Estimates for ideal, clean interfaces

Crystal, Method, Remark, Result
P-3m1 TiTe2(0001) on P41212 TeO2(101), surrogate r²SCAN+rVV10, this method failed a lab check: work of separation, interface separation energy 0.24 J/m2
BaMg2Bi2(10-11)/CuAlS2(101) stack, surrogate r²SCAN+rVV10, -, interface separation energy 0.65 J/m2
NiGe(001)/ThP(100) stack, surrogate r²SCAN+rVV10, -, interface separation energy 1.72 J/m2
Cmcm TiSi2(010) on Pmc21 ScAlN2(100) [wurtzite (11-20)], surrogate r²SCAN+rVV10, this method failed a lab check: work of separation, interface separation energy 2.07 J/m2
Ca2Si(001)/MoSe2(0001) stack, surrogate r²SCAN+rVV10, -, interface separation energy 0.76 J/m2
YZn(110)/Cr(100) stack, surrogate r²SCAN+rVV10, -, interface separation energy 2.56 J/m2
Be(0001)/O-terminated PdCoO2(0001) stack, surrogate r²SCAN+rVV10, "this method has passed no lab check, and failed one on pairs that react", work of interfacial separation per unit area 3.67 J/m2
AlTi4N3(0001)/Ag(110) stack, surrogate r²SCAN+rVV10, -, interface separation energy 3.03 J/m2
P63/mmc Zr(10-10) on Pm-3m MgPd(110), surrogate r²SCAN+rVV10, -, interface separation energy 2.84 J/m2
CuAu(101)/ZrS2(0001) stack, surrogate r²SCAN+rVV10, this method failed a lab check: work of separation, interface separation energy 0.82 J/m2
Sb(01-15)/TiO2(100) (P4_2/mnm) stack, surrogate r²SCAN+rVV10, this method failed a lab check: work of separation, interface separation energy 0.26 J/m2
PrCd(111)/Cu(111) stack, surrogate r²SCAN+rVV10, -, interface separation energy 2.34 J/m2
AlTi4N3(0001)/Tc(10-11) stack, surrogate r²SCAN+rVV10, -, interface separation energy 5.81 J/m2
NdMg2(110)/TaS2(0001) stack, surrogate r²SCAN+rVV10, -, interface separation energy 2.25 J/m2
V3B4(110)/HoTe(100) stack, surrogate r²SCAN+rVV10, -, interface separation energy 2.09 J/m2
Fe(110)/YIr2(110) stack, surrogate r²SCAN+rVV10, -, interface separation energy 3.96 J/m2
R-3m RbLuSe2(0001) on P-3m1 SrMg2N2(0001), surrogate r²SCAN+rVV10, -, interface separation energy 0.19 J/m2
β-W(111)/Ho(10-11) stack, surrogate r²SCAN+rVV10, -, interface separation energy 4.08 J/m2
Mo2N(001)/CaTi2O4(010) stack, surrogate r²SCAN+rVV10, -, interface separation energy 2.3 J/m2
I4/mmm TiAl3(101) on Fm-3m CoSi2(111), surrogate r²SCAN+rVV10, -, interface separation energy 3.22 J/m2
Nb2AlC(10-10)/Ti2AlN(10-10) stack, surrogate r²SCAN+rVV10, -, interface separation energy 4.5 J/m2
MoSi2(101)/HfH2(101) stack, surrogate r²SCAN+rVV10, -, interface separation energy 2.91 J/m2
Pm-3m LaSn3(111) on I41/amd Sn(110), surrogate r²SCAN+rVV10, -, interface separation energy 1.21 J/m2
bcc W(110)/cubic CuI(110) stack, surrogate r²SCAN+rVV10, this method failed a lab check: work of separation, interface separation energy 1.55 J/m2
VH2(111)/CdUO4(010) stack, surrogate r²SCAN+rVV10, this method failed a lab check: work of separation, interface separation energy 1.02 J/m2
Zr2Si(101)/GaP(100) stack, surrogate r²SCAN+rVV10, this method failed a lab check: work of separation, interface separation energy 3.06 J/m2
Ni(001) on ZrSi(111) (FeB structure), surrogate r²SCAN+rVV10, "this method has passed no lab check, and failed one on pairs that react", work of interfacial separation per unit area 4.13 J/m2
Nb3B4(001)/V3B4(110) stack, surrogate r²SCAN+rVV10, -, interface separation energy 4.28 J/m2
P4/mbm Ta3B2(111) on Pnma PdGe(101), surrogate r²SCAN+rVV10, -, interface separation energy 3.49 J/m2
La(111)/tetragonal zirconia-type HfO2(001) stack, surrogate r²SCAN+rVV10, this method failed a lab check: a work of adhesion's change between two substrates, work of interfacial separation per unit area 1.83 J/m2
BaO2H2(001)/YF3(101) stack, surrogate r²SCAN+rVV10, -, interface separation energy 0.89 J/m2
MoB2(10-11)/Ti2AlN(10-10) stack, surrogate r²SCAN+rVV10, -, interface separation energy 3 J/m2